HgCu4O7 (mercury copper oxide) (Pmn2_1), temperature: 300 K by ML-r2SCAN => isotopically pure lattice thermal conductivity 3.9 W/m-K
Zn3Ni13O16 (zinc nickel oxide) (P4/mmm), temperature: 300 K by ML-r2SCAN+U => isotopically pure lattice thermal conductivity 24.1 W/m-K
Zn2NiO4 (P4122), at 300 K by ML-r2SCAN+U => isotopically pure lattice thermal conductivity 16.7 W/m-K
La7YTi8Al8O40 (Pbam), temperature: 300 K by ML-r2SCAN => isotopically pure lattice thermal conductivity 3.6 W/m-K
K3U4O12 (potassium uranium oxide) (R-3m), temperature: 300 K by ML-r2SCAN+U => isotopically pure lattice thermal conductivity 3.7 W/m-K
S2TeO6 (R3), at 300 K by ML-r2SCAN+rVV10 => isotopically pure lattice thermal conductivity 1.34 W/m-K
Mg3TeO2 (Cc), temperature: 300 K by ML-r2SCAN+rVV10 => isotopically pure lattice thermal conductivity 7.8 W/m-K
GaAlS3 (gallium aluminum sulfide) (Cm), temperature: 300 K by ML-r2SCAN+rVV10 => isotopically pure lattice thermal conductivity 13.6 W/m-K
Fr2CaI2Cl2 (P-1) by ML-r2SCAN+rVV10 => isotropic average of the lattice thermal conductivity tensor at 300 K without isotopic disorder (phonon Boltzmann equation, r2SCAN meta-GGA) 0.36 W/m-K
YGaMoO6 (yttrium gallium molybdenum oxide) (P-31c), temperature: 300 K by ML-r2SCAN => isotopically pure lattice thermal conductivity 3.6 W/m-K
Hg2In3CrS8 (mercury indium chromium sulfide) (R-3m), temperature: 300 K by ML-r2SCAN => isotopically pure lattice thermal conductivity 2.13 W/m-K
Li2Ca2Ti5O13 (P-1), temperature: 300 by ML-r2SCAN => isotropic average of the lattice thermal conductivity tensor at 300 K without isotopic disorder (phonon Boltzmann equation, r2SCAN meta-GGA) 3.3 W/m-K
Cs2MnSnTe4 (cesium manganese tin telluride) (Fddd), temperature: 300 K by ML-r2SCAN+rVV10 => isotopically pure lattice thermal conductivity 0.37 W/m-K
Mg2GaNbO6 (R3), temperature: 300 by ML-r2SCAN => isotropic average of the lattice thermal conductivity tensor at 300 K without isotopic disorder (phonon Boltzmann equation, r2SCAN meta-GGA) 6.5 W/m-K
ZnIn2SnP4 (zinc indium tin phosphide) (Pc) by ML-r2SCAN+rVV10 => isotropic average of the lattice thermal conductivity tensor at 300 K without isotopic disorder (phonon Boltzmann equation, r2SCAN meta-GGA) 36 W/m-K
strontium pyrovanadate (C2/m), temperature: 300 K by ML-r2SCAN => isotopically pure lattice thermal conductivity 2.34 W/m-K
MgTiGaN3 (magnesium titanium gallium nitride) (C2/m), temperature: 300 K by ML-r2SCAN => isotopically pure lattice thermal conductivity 11.2 W/m-K
In7GaAg8O16 (indium gallium silver oxide) (Cmcm), temperature: 300 by ML-r2SCAN+rVV10 => isotropic average of the lattice thermal conductivity tensor at 300 K without isotopic disorder (phonon Boltzmann equation, r2SCAN meta-GGA) 7.7 W/m-K
AgBiIn2Se4 (silver bismuth indium selenide) (I-42m), temperature: 300 K by ML-r2SCAN+rVV10 => isotopically pure lattice thermal conductivity 0.64 W/m-K
Tl4Ag6Hg5Ge5F40 (Cmcm), temperature: 300 K by ML-r2SCAN => isotopically pure lattice thermal conductivity 0.44 W/m-K
tantalum oxytrifluoride (Cmcm), temperature: 300 K by ML-r2SCAN+rVV10 => isotopically pure lattice thermal conductivity 5.8 W/m-K
C2H6Cl4STe (P2_1/c), temperature: 300 K by ML-r2SCAN+rVV10 => isotopically pure lattice thermal conductivity 0.83 W/m-K
Be3Cd6GaAgTe11 (Pnma) by ML-r2SCAN+rVV10 => isotropic average of the lattice thermal conductivity tensor at 300 K without isotopic disorder (phonon Boltzmann equation, r2SCAN meta-GGA) 1.22 W/m-K
BaY2(TeO3)4 (P-1), temperature: 300 K by ML-r2SCAN => isotopically pure lattice thermal conductivity 1.10 W/m-K